formula  space group  functional  Poisson ratio
ZnZr6Al intermetallic  #123  ML-r²SCAN  0.27